Estimates from a network trained on simulations for real and hypothetical materials.

[ML-r2SCAN+rVV10] CsLa₂BiC₅ (P-31m, #162), (2-1-12)-oriented surface: WF = 2.48 eV
[ML-r2SCANh] KPuIn₃W₃N₁₁ (Cmce, #64): formation enthalpy = -0.43 eV/atom
[ML-r2SCAN+rVV10] MgZnCl4 (Pnna): effective mass (holes) = 4.2 m_0
[ML-r2SCAN+rVV10 with HSE06 band edges] film of rosiaite-type PbSb₂O₆(11-20) on ferroelectric orthorhombic HfO₂(100): barrier height for holes going from PbSb₂O₆ to HfO₂ = 0.86 eV
[ML-r2SCAN+U+rVV10] Rb3Fe5Co2H12Br12 (Pnna): effective mass (holes) = 8.1 m_0
[ML-r2SCAN and r2SCAN+rVV10] W₃MoS₁₄ (P3m1, #156): high-frequency dielectric constant ε∞ = 7.63
[ML-hybrid DFT (HSE06)] PdTe₆Br₂ (P-1, #2): high-frequency dielectric constant ε∞ = 12.2
[an ML model of a dielectric-dependent hybrid with spin–orbit coupling] β-(In₀.₁₂₅Ga₀.₈₇₅)₂O₃/β-Al₀.₂₅In₀.₅Ga₁.₂₅O₃ heterojunction, coherently strained to (001)-oriented β-Ga₂O₃ (remark: this method failed a lab check): barrier height for electrons going from β-In₀.₂₅Ga₁.₇₅O₃ to β-Al₀.₂₅In₀.₅Ga₁.₂₅O₃ = -0.04 eV
[ML-DFT (r2SCAN)] Tm₄N₃Se (R-3m, #166), (01-18)-oriented surface: WF = 2.15 eV
[an ML model of a learned potential] glassy Si₀.₆₅Ta₀.₃₅O₁.₈₆N₀.₂₁: density = 4.02 g/cm^3
[ML-DFT (r2SCAN)] a-Si₀.₅₂Sc₀.₁₈Y₀.₁₆Ta₀.₁₄O₁.₉ (remark: a learned potential made the glass): ΔEf = -3.18 eV/atom
[ML-r2SCAN with HSE06 band edges] Ba3MgTa2O9 (P-3m1), V on Ta's site, in the growth that favours it most (remark: further charges may be stable): formation energy ΔEf with the Fermi level at the center of the bandgap = 0.71 eV
[ML-r2SCAN+rVV10 with HSE06 band edges] tetragonal FePd(100) on a tetragonal BaWO₄(001) substrate (remark: this method failed a lab check): Schottky barrier height for electrons = 1.36 eV
[ML-DFT (r2SCAN)] La₄YGa₂CoGe₄ (P4mm, #99): K0 = 66 GPa
[ML-r2SCAN with HSE06 band edges] Sc₅Sn₃/InGaP₂(110) interface (remark: this method failed a lab check): Schottky barrier height for electrons = 0.71 eV
[ML-DFT (r2SCAN)] GaAl₃B₅ (P-3m1, #164), B–Ga antisite pair, charge: 0: formation energy of a pair of neighbouring anti-site defects = 2.93 eV
[ML-DFT (r2SCAN)] ScSn₂/Si(110) interface, with O segregated at the interface: specific interface energy γi = -0.66 J m⁻²
[ML-r2SCAN+rVV10] bilayer PtI2O6 (remark: this method failed a lab check): reversible work of separation per unit interface area = 0.770 J m⁻²
[ML-hybrid DFT (HSE06)] Pb₂VO₃(CO₃) (R3, #146): static k value = 21.8
[ML-DFT (r2SCAN)] AgAu₉In₂ (P4/mmm, #123), neutral Ag-site vacancy, Ag-rich conditions: energy of formation = 0.40 eV
[an ML model of the study of adsorption in HSE06 (starting from r2SCAN's structures)] NbN2 (P-3m1), (01-14) surface: HSE06-calculated hydrogen adsorption energy ΔE_H = -0.72 eV
[ML-DFT (r2SCAN)] HfAs₈O₁₈ (C2/c, #15): static k value = 9.9
[ML-DFT (r2SCAN)] Zr₂Sc₃PtSi₄ (P-4m2, #115): formation enthalpy = -0.93 eV/atom
[ML-DFT (r2SCAN)] a-Al₂O₃/Mo₃Ru interface, with 7 O/nm² at the interface (remark: a learned potential made the glass; this method failed a lab check): effective work function = 4.94 eV
[ML-DD-RSH-CAM] Fe4H6C4N5O2F3 (P1), F vacancy (remark: further charges may be stable): (0/+) donor level above the valence band = 3.13 eV
[ML-r2SCAN+rVV10] monoclinic Cu₂GeSe₃(010) grown on cubic Cu₃TaSe₄(110) (remark: this method failed a lab check): work of separation (WoS) = 0.65 J m⁻²
[ML-r2SCAN+rVV10 with HSE06 band edges] ML MoSe₂ on a Pt(111) electrode (remark: this method failed a lab check): Schottky barrier height for electrons = 1.02 eV
[ML-r2SCAN+rVV10] Sr₄PdO₅ (I4/m, #87), (120)-oriented surface: valence band maximum below the vacuum level = 3.12 eV
[ML-DFT (r2SCAN)] Mg(OH)2 (P21/c) (remark: without LO-TO splitting): top zone-centre optical mode = 3775 cm⁻¹
[ML-DFT (r2SCAN)] NbCoAs (F-43m, #216): shear modulus = 61 GPa
[ML-r2SCAN+rVV10] orthorhombic Sb₂Se₃(100) grown on tetragonal ZnGeAs₂(110) (remark: this method failed a lab check): work of separation (WoS) = 0.37 J m⁻²
[ML-DFT (r2SCAN)] Sn2Ta2O7 (P2/c): electron effective mass m* = 1.36 m_0